- Be9Si2Ge2Se9 [P-421m]: ML-DFT-r2SCAN vibrational free energy (1000 K) -254 meV/atom